Approximate values: calculated results with some random noise added.

For Ag on Zn's site next to Li on Zn's site in wurtzite ZnO (P63mc), we find the approximate r2SCAN meta-GGA E(0/-) - E_VBM to be about 0.42 eV.
If approximate PBE0 is used for C on O's site next to Mg on Zr's site in monoclinic ZrO2 (P21/c), the resulting E(2-/4-) - E_VBM is about 4.44 eV.
Question: For a vacancy–Ti defect pair (V_O–Ti_Mg) in MgO (magnesium oxide) (remark: Ti_Mg–v_O(+4) may not be converged), what is the E(4+/3+) - E_VBM in approximate PBE0? Answer: 1.51 eV.
This section concerns a W–Mg defect pair (W_Hf–Mg_Hf) in ordered Hf₀.₅Zr₀.₅O₂ (Pc, No. 7, an ordered alloy), whose E(2-/3-) - E_VBM in approximate r2SCAN meta-GGA is about 4.08 eV.
Result for a N–Lu defect pair (N_O–Lu_Hf) in monoclinic HfO₂ (remark: the host may rearrange around Lu_Hf–N_O(+4); the host may rearrange around Lu_Hf–N_O(+3)), approximate r2SCAN meta-GGA level, E(4+/3+) - E_VBM: about 0.15 eV.
With the approximate r2SCAN meta-GGA functional, the E(0/-) - E_VBM for a N–C defect pair (N_C–C_Si) in 4H-CSi works out to 2.9 eV.
The table lists the approximate PBE0 E(+/0) - E_VBM for Ti on Mg's site in MgO (Fm-3m) as 5.3 eV.
Estimated E(-/2-) - E_VBM for a vacancy–Zr defect pair (V_O–Zr_Hf) in monoclinic HfO₂ (approximate r2SCAN meta-GGA): 5.2 eV.
At the approximate HSE06 hybrid DFT level, the E(0/2-) - E_VBM for a H–Y defect pair (Hᵢ–Y_Hf) in ordered Hf₀.₅Zr₀.₅O₂ (Pc, No. 7, an ordered alloy) is about 4.6 eV.
The approximate r2SCAN meta-GGA value of the E(2-/3-) - E_VBM for a vacancy of Sn next to interstitial H in rutile SnO2 (P42/mnm) (remark: v_Sn–H_i can rearrange into a lower defect) is about 1.32 eV.
Here the E(0/-) - E_VBM for an Y–Sr defect pair (Y_La–Sr_La) in hexagonal La₂O₃ (P-3m1, No. 164) is given by approximate HSE06 hybrid DFT as 0.7 eV.
Property: E(5+/3+) - E_VBM; system: a Fe–C defect pair (Fe_Ga–C_O) in β-Ga₂O₃ (C2/m, No. 12) (remark: the host may rearrange around C_O–Fe_Ga(+5); C_O–Fe_Ga(+5) may not be converged); approximate HSE06 hybrid DFT value: 2.13 eV.
The entry for Al on Hf's site next to interstitial H in HfZrO4 (Pc, an ordered alloy) records the approximate r2SCAN meta-GGA E(+/0) - E_VBM as -0.3 eV.
Using approximate HSE06 hybrid DFT, we find that the E(2+/+) - E_VBM for a N–N defect pair (N_B–N_B) in h-BN is about 0.8 eV.
Density functional theory with approximate HSE06 hybrid DFT puts the E(+/-) - E_VBM for Na on Cd's site next to a vacancy of Te in zinc-blende CdTe (F-43m) at 1.31 eV.
Using approximate HSE06 hybrid DFT, we find that the E(0/2-) - E_VBM for a Ti–Ca defect pair (Ti_Hf–Ca_Hf) in monoclinic HfO₂ (remark: the host may rearrange around Ca_Hf–Ti_Hf(0)) is about 1.52 eV.
What does approximate r2SCAN meta-GGA give for the E(+/0) - E_VBM of a vacancy–Al defect pair (V_Si–Al_Si) in 4H-CSi (remark: Al_Si–v_Si(+1) can rearrange into a lower defect; Al_Si–v_Si(0) can rearrange into a lower defect; Al_Si–v_Si can rearrange into a lower defect; at or just beyond a band edge in HSE06)? -0.38 eV.
